interface of Ga$_{0.375}$Al$_{0.625}$Sb with MgSe$_{0.8125}$S$_{0.1875}$ on a (001) InP substrate
functional: ML-HSE06+SOC
remark: this method failed a lab check
band offset CBM(MgS$_{0.1875}$Se$_{0.8125}$) − CBM(Al$_{0.625}$Ga$_{0.375}$Sb): -0.1 eV

amorphous Lu$_7$Te$_{18}$S$_{75}$
functional: ML-r2SCAN meta-GGA
remark: a learned potential made the glass
low-frequency dielectric constant: 11

Cr (110) on Co-ended FeSi-structured CoSi (111)
functional: ML-r2SCAN+rVV10
remark: this method failed a lab check
interfacial work of separation: 4.1 J m⁻²

Al (110)/1L SnSe contact
functional: ML-r2SCAN+rVV10 with HSE06 band edges
remark: this method failed a lab check
barrier height Φ$_{Bn}$: 0.6 eV

MgSnO3 [R3c], Mg migration by the interstitial mechanism, charge: 2, path: the easiest
functional: ML-HSE06 on a learned potential's paths
diffusion barrier: 2.3 eV

AlPb on amorphous HfO2
functional: ML-r2SCAN meta-GGA
remark: a learned potential made the glass; this method failed a lab check
gate electrode EWF: 3.6 eV

PrLuSi [P4/nmm]
functional: ML-r2SCAN meta-GGA
remark: 4f levels left out
estimated electronic band gap: 0.0 eV

amorphous 53.2PbO·40.4TiO$_2$·6.4Bi$_2$O$_3$
functional: ML-r2SCAN+rVV10
remark: a learned potential made the glass
material density: 7.0 g/cm³

interface of Ag$_{0.5}$K$_{0.5}$NbO$_3$ with KNbO$_3$ on a (001) PrScO$_3$ substrate
functional: an ML model of a dielectric-dependent hybrid+SOC
remark: this method failed a lab check
band offset CBM(KNbO$_3$) − CBM(K$_{0.5}$Ag$_{0.5}$NbO$_3$): -0.1 eV

C$_{10}$H$_{10}$BaO$_8$S$_2$ [C2/c, No. 15]
functional: ML-r2SCAN+rVV10
m$_h$: 7 m₀

Sr$_7$Zr(BO$_3$)$_6$ [R$\bar{3}$, No. 148], neutral $\mathrm{v_{Zr}}$, Zr-rich
functional: ML-r2SCAN meta-GGA
E$_f$: 15.1 eV

Pm-3m RuAl(100) on C2/m AlNbO4(20-1), fit 4
functional: ML-r2SCAN+rVV10 with HSE06 band edges
remark: this method failed a lab check
barrier height Φ$_{Bn}$: 1.7 eV

Sr3AgN [Pm-3m], N migration by the vacancy mechanism, path: the easiest
functional: ML-r2SCAN on a learned potential's paths
diffusion barrier: 1.8 eV

NiNb$_2$O$_3$(PO$_4$)$_2$ [R$\bar{3}$c, No. 167]
functional: ML-HSE06 hybrid DFT
ion-clamped dielectric constant: 3.7

P63/mmc C(0001) on P63/mmc MoS2(0001)
functional: ML-r2SCAN+rVV10 with HSE06 band edges
remark: this method failed a lab check
barrier height Φ$_{Bn}$: 0.4 eV

amorphous 67.9SiO$_2$·23.5Al$_2$O$_3$·8.6SrO
functional: ML-r2SCAN meta-GGA
remark: a learned potential made the glass
estimated E$_g$ (with band tails): 4.5 eV